Estimated by a model fitted to DFT

When Al on Si's site next to Zn on Si's site in beta-Si3N4 (space group P63/m) is calculated with ML-predicted HSE06 (remark: shallow levels aren't counted), the transition level above valence band (+1/0) is 0.02 eV. We ran ML-HSE06 on Hf on Ga's site next to interstitial Na in zinc-blende GaSb (space group F-43m) and found that its binding energy (attraction positive) for Hf_Ga(+1) + Na_i(+1) + 2 e⁻ → Hf_Ga–Na_i(0) is 0.09 eV.